# A fitted model's guesses for possibly hypothetical materials

- Cu3Au(111) on diamond-type C(111): ML-r2SCAN+rVV10 with HSE06 band edges E_c − E_F at the interface 3.82 eV
- Pt(001) on SrF2(111) (fluorite structure): ML-r2SCAN+rVV10 with HSE06 band edges E_c − E_F at the interface 4.63 eV
- Hf(0001) on LiF(001): ML-r2SCAN+rVV10 with HSE06 band edges E_c − E_F at the interface 4.86 eV
- Sn(100) on MgF2(110): ML-r2SCAN+rVV10 with HSE06 band edges E_c − E_F at the interface 2.65 eV